Estimated by a model fitted to DFT

3C-silicon carbide, diffusion of the Nb_Si-V_Si complex, doubly positive by ML-DFT-r2SCAN => migration barrier 5.87 eV
wurtzite beryllia, C at the O position complexed with Mo at the Be position by surrogate DFT-HSE06 (remark: shallow levels aren't counted) => (5+/4+) defect level above the top of the valence band 0.38 eV